# Neural-network predictions for materials that may not exist (not calculations)

Calculations on a (100)-oriented surface of cubic RhSnTh in F4̄3m (from the bulk band edges) with ML-HSE06 yield an electron affinity (EA) of 3.28 eV.

Calculations on the (111) surface of GeO in Cmcm (from the bulk band edges) with ML-r²SCAN+rVV10 yield an electron affinity (EA) of 3.26 eV.

With ML-r2SCAN, we obtain for a (110)-oriented surface of monoclinic CaRuO₃ (calcium ruthenium trioxide) in Cm (from the bulk band edges) an electron affinity (EA) of 3.91 eV.

Calculations on a (201̄)-oriented surface of monoclinic MnGa₂S₄ (manganese thiogallate) in C2/c (from the bulk band edges) with ML-HSE06 yield an electron affinity (EA) of 3.87 eV.